Rough figures, taken from calculations and perturbed at random.

For reference, the approximate r2SCAN (VASP, relaxed) electron SBH shift for B for Si in plane 4 (site 1, with 4 Si as neighbours) at a contact of amorphous Ti0.50Si0.50 on Si, sample 23 is 0.66 eV.
With approximate r²SCAN, the unrelaxed W<sub>sep</sub> for the a-HfO<sub>2</sub>–crystalline W interface (remark: a learned potential made the glass) is 2.81 J/m².
For B substituting for Al or In at the In<sub>0.5</sub>Al<sub>0.5</sub>As/InP(001) interface (1.43×10¹⁴ per cm²), we find the approximate r²SCAN shift in band alignment of In<sub>0.5</sub>Al<sub>0.5</sub>As with respect to InP to be about -0.01 eV.
In the case of Ge on (001)-oriented Si<sub>0.25</sub>Ge<sub>0.75</sub> with Al occupying Ge or Si lattice sites at the interface (1.59×10¹⁴ per cm²) (remark: the alloy is an ordered stand-in), the E<sub>seg</sub> (relative to bulk Si<sub>0.25</sub>Ge<sub>0.75</sub>) from approximate HSE06 is -0.11 eV.
For the valence band step from CaF<sub>2</sub> to SiGe of the cubic SiGe(110)/cubic CaF<sub>2</sub>(110) heterointerface, approximate r2SCAN+rVV10 with HSE06 band edges yields about 6.91 eV.
The energy barrier for three-dimensional migration obtained with approximate HSE06 for vanadium migration by the interstitial mechanism in BN (F-43m, zinc-blende, charge +2, unpaired electrons: 3) (remark: If the spin changes on the way, to 1 unpaired electrons, the barrier in r2SCAN could be as low as 1.42 eV; If the spin changes on the way, to 1 unpaired electrons, the barrier in HSE06 could be as low as 1.44 eV) is about 1.81 eV.
Method: approximate HSE06; property: binding energy (isolated defects minus complex) for neutral defects; structure: the selenium–hydrogen complex (Se<sub>P</sub>–H<sub>i</sub>) in indium(III) phosphide; value: about 0.02 eV.
We report the approximate r²SCAN E<sub>seg</sub> (relative to bulk In<sub>0.5</sub>Al<sub>0.5</sub>As) for N substituting for As or P at the In<sub>0.5</sub>Al<sub>0.5</sub>As/InP(001) interface (0.72×10¹⁴ per cm²) as 0.23 eV.
This section concerns the scandium–scandium complex (Sc<sub>Hf</sub>–Sc<sub>Hf</sub>) in monoclinic hafnia, whose (0/−2) level relative to the valence band maximum in approximate r²SCAN is 0.1 eV.
For cubic VN(100) on top of cubic Cu<sub>3</sub>Au(100), we find the approximate r2SCAN+rVV10 interfacial work of separation to be 2.33 J/m².
With the approximate r²SCAN functional, the maximum saddle-point energy of jumps in which the solute moves for Se migration by the vacancy mechanism in MoS2 (P63/mmc, bulk 2H, on S's site, paired with a vacancy of S, charge 0) (remark: At the highest saddle the closed shell isn't the lowest electronic state; If the spin changes on the way, to 2 unpaired electrons, the barrier in r2SCAN could be as low as 2.49 eV; If the spin changes on the way, to 2 unpaired electrons, the barrier in HSE06 could be as low as 2.41 eV) works out to 2.6 eV.
Within approximate HSE06 + SOC, the electron SBH shift for Sb for Ge in plane 2 (site 4, with 3 Ge and 1 Si as neighbours) at a contact of amorphous Ti0.33(Si,Ge)0.67 on Si0.5Ge0.5, sample 1 comes to about -0.53 eV.
